In place of calculations or measurements, all entries below give a machine-learned model's estimate of what the named method would yield. Some random noise has been added.

The estimated HSE06 data give the interstitial trapping energy for a complex of one vacancy and two N on adjoining lattice sites in silicon after capturing the W interstitial (remark: all defects neutral) as 2.1 eV.
[estimated r2SCAN+rVV10] The film-substrate work of separation (including relaxation, with the impurity remaining on the surface where it is more stable) for Pd(111) on TiO2(101) (rutile structure) with Mg at an areal density of 6.0 nm^-2 trapped beneath the film (remark: this method failed a lab check: a work of adhesion's change between two substrates) is 2.05 J/m².
In the estimated HSE06 description of the nearest-neighbour configuration of one Ta atom in place of a host Ge atom and a substitutional Fe atom in germanium, the defect-pair binding energy (all species neutral, positive for attraction) is 1.85 eV.
In this work, the relaxed work of separation (cost per unit area of detaching the film, with the impurity on the more favourable face) for a film of Rh(111) on Ni2B(101) (CuAl2 structure) with 2.4e14 atoms/cm² of F at the interface (remark: this method has passed no lab check, and failed one on pairs that react) at the estimated r2SCAN+rVV10 level is 3.4 J/m².
The work of separation obtained with estimated r2SCAN+rVV10 for the Ru(0001)/rutile-type SnO2(110) interface with an amount of B equivalent to 2/3 ML (remark: this method failed a lab check: a work of adhesion's change between two substrates) is 3.0 J/m2.
Question: For Ru at an interstitial site directly beside Sn substituting for Ge in SiGe, ordered as zinc blende (the real alloy is random), what is the neutral complex binding energy in estimated HSE06? Answer: -0.1 eV.
The estimated r2SCAN number for the relaxed work of separation (impurity left on the energetically preferred surface) of the interface between K(110) and TiSi(001) (FeB structure) containing an amount of Cr equivalent to 1.57 ML (remark: not checked against measurements) is 0.8 J/m2.
With estimated r2SCAN, the film-substrate work of separation (including relaxation, with the impurity remaining on the surface where it is more stable) for the In(101)/Al-ended LiAlO2(101) (γ-LiAlO2 structure) interface after the addition of Cr impurities at 1.2e15 cm⁻² (remark: not checked against measurements) is 1.5 J/m².
For Na(110) on B-ended MoB2(0001) (rhombohedral MoB2 structure) with 7.1e14 C atoms per square centimetre trapped beneath the film (remark: this method has passed no lab check, and failed one on pairs that react), we find the estimated r2SCAN+rVV10 separation energy per unit area (after relaxation, impurity kept on the side that minimizes the energy) to be 2.0 J/m2.
According to estimated HSE06, the neutral complex binding energy for Cu substituting for Si directly beside Ca occupying one Ge site in SiGe equals 2.1 eV.
